Estimates, from a fitted model

# ML-estimated lattice constant a [Å]
P6_3 Tb3BMoO9 is 8.51
TiMg2O6 (titanium magnesium oxide) (P4_2/mnm) is 4.796
intermetallic Re0.89Ga0.11 (P6_3/mmc) is 6.32
intermetallic Cd0.8Mg0.2 (P6_3/mmc) is 5.857
P6_3 La3TlTeSe7 is 10.26
P4/mmm B5HgP is 5.894
intermetallic DyCdRh (P-62m) is 7.52
TiCo2Si2 (titanium cobalt silicide) (I4/mmm) is 3.697
Ti6AlPbC4 (titanium aluminum lead carbide) (P6_3/mmc) is 3.092
Li0.5NiNa0.5O2 (lithium nickel sodium oxide) (R-3m) is 3.088
P-3m1 YbC2I2 is 4.472
intermetallic CeIn (Pm-3m) is 4.140
I-4 Cu2Zn0.82Mg0.18SnS4 is 5.470
intermetallic Fe0.02Re0.98 (P6_3/mmc) is 2.822
P4/nmm CaLaSbO is 4.412
KTiS2 (potassium titanium sulfide) (R-3m) is 3.607
Tm2FeH6 (thulium iron hydride) (Fm-3m) is 6.264
Zr2Ge (zirconium germanide) (I4/mcm) is 6.71
Fm-3m Ce23Eu6 is 6.84
I4/mmm Ba2Ni3I2O4 is 4.703
RbPF6 (rubidium hexafluorophosphate) (R-3) is 7.69
I4/mmm CeAg2Si0.23Sn1.77 is 4.524
intermetallic TbRhTm3 (I4mm) is 8.73
I4/mmm K2TeN2 is 7.41
KAl0.1Au0.9F6 (potassium aluminum gold fluoride) (R-3m) is 7.72
intermetallic ZrGaNi (P6_3/mmc) is 6.51
Ni50Mn35Ge15 (nickel manganese germanide) (Fm-3m) is 5.183
Ta3CoS6 (tantalum cobalt sulfide) (P6_322) is 5.666
Im-3 BaSb12Ir4 is 9.56
CaFeTi4O10 (calcium iron titanium oxide) (P4/ncc) is 7.08
P-31c LiCr0.8CdRh0.2F6 is 5.370
SrNd2In2O7 (strontium neodymium indium oxide) (P4_2/mnm) is 5.509